Learned estimates of DFT results for real and hypothetical materials:

Task: estimate the ML-r2SCAN result for a (210) slab of InNiSi [Pnma].
Answer: adsorption energy of O by r2SCAN -0.65 eV

Task: estimate the ML model of the study of adsorption in HSE06+D4 (starting from r2SCAN's structures) result for a (101) slab of CrPt12Ga3 [P4/mmm].
Answer: adsorption energy of H by HSE06+D4 -0.82 eV

Q: What does an ML model of the study of adsorption in HSE06 (starting from r2SCAN's structures) give for a (130) slab of Ba2BeAs2 [Cmc2_1]?
A: The adsorption energy of S by HSE06 is -1.35 eV.

Task: estimate the ML model of the study of adsorption in HSE06 (starting from r2SCAN's structures) result for a (001) slab of GaCrO4Cl [C2/m].
Answer: adsorption energy of CO by HSE06 -0.16 eV

Task: estimate the ML-r2SCAN result for a (110) slab of Si16P15S5 [I4/mmm].
Answer: adsorption energy of O by r2SCAN -1.22 eV

Task: estimate the ML-r2SCAN result for a (010) slab of ordered Sn0.5Ge0.5Ru2S6 [P-1].
Answer: adsorption energy of CH3 by r2SCAN 0.36 eV

Task: estimate the ML model of the study of adsorption in HSE06 (starting from r2SCAN's structures) result for a (001) slab of ZrScUPt13 [Cm].
Answer: adsorption energy of OH by HSE06 0.00 eV

Task: estimate the ML-RPBE result for a (0001) slab of HfRh5Cu3 [P-3m1].
Answer: adsorption energy of CO by RPBE -1.42 eV